Tl3Ce2Cl9 in P-3m1, No. 164 by ML-r2SCAN+U+rVV10 shifted to the HSE06 gap => refractive index at 589 nm (across c) 1.8
GeCr2TiSe6 in R3, No. 146 by ML-r2SCAN shifted to the HSE06 gap => refractive index at 589 nm (across c) 3.9
Rh6MoO12 in R-3 by ML-r2SCAN shifted to the HSE06 gap => refractive index at 589 nm (across c) 4.1
CsK2LiZn2H8 in P-4, No. 81 by ML-r2SCAN shifted to the HSE06 gap => refractive index at 589 nm (across c) 1.8
ScAc2O4Br in P4/mmm, No. 123 by ML-r2SCAN shifted to the HSE06 gap => refractive index at 589 nm (across c) 2.0
Cs2PbCrCl6 in I4/m, No. 87 by ML-r2SCAN+U+rVV10 shifted to the HSE06 gap => refractive index at 589 nm (across c) 1.9
CuBr2Cl4F8 in R-3, No. 148 by ML-r2SCAN shifted to the HSE06 gap => refractive index at 589 nm (across c) 1.9
MnAlVO6 in P42nm, No. 102 by ML-r2SCAN+U shifted to the HSE06 gap => refractive index at 589 nm (across c) 3.1